ML estimates.

- orthorhombic Mg2GeS4 (No. 62), substitutional Al impurity at the Ge site: ML-r2SCAN with HSE06 band edges (remark: further charges may be stable) (−/0) charge transition level above the VBM 0.72 eV
- monoclinic barium lanthanum tantalum oxide (Ba2LaTaO6) (No. 14), O monovacancy, in the growth environment that most promotes this defect: ML-r2SCAN with HSE06 band edges (remark: further charges may be stable) formation energy ΔEf with the Fermi level at the center of the bandgap -1.49 eV
- N-terminated diamond(001) with an AuCu overlayer: ML-r2SCAN with HSE06 band edges (remark: this method failed a lab check) n-SBH 3.27 eV
- tetragonal Zr3FeCo2SnW (No. 123): ML-r2SCAN meta-GGA bulk modulus B 149 GPa
- monoclinic ScVO2(SeO3)2 (No. 14), substitutional Pd impurity at the Sc site: ML-DD-RSH-CAM (remark: further charges may be stable) (−/0) charge transition level above the VBM 2.24 eV
- monoclinic LaYInZn intermetallic (No. 6): ML-r2SCAN meta-GGA G-modulus 28.9 GPa
- tetragonal copper magnesium tin sulfide (Cu2MgSnS4) (No. 121), neutral Mg monovacancy, in the magnesium-rich limit: ML-r2SCAN meta-GGA E_f 3.84 eV
- rhombohedral copper indium iridium oxide (Cu3InIrO6) (No. 167): ML-r2SCAN meta-GGA estimated electronic band gap 0.00 eV
- InAs(110) with a CoGa3 overlayer: ML-r2SCAN with HSE06 band edges (remark: this method failed a lab check) n-SBH -0.40 eV
- orthorhombic strontium indium phosphide (Sr3InP3) (No. 62), (101) facet, from the bulk band edges: ML-r2SCAN+rVV10 ionization energy 2.71 eV
- tetragonal sodium magnesium indium selenide (NaMg2InSe4) (No. 121): ML-r2SCAN+rVV10 effective mass of a hole (m*h) 1.43 mₑ
- monoclinic ordered Cd0.5Zn0.5Te (No. 8), substitutional Li impurity at the Zn site: ML-r2SCAN+rVV10 with HSE06 band edges (remark: further charges may be stable) (−/0) charge transition level above the VBM 0.04 eV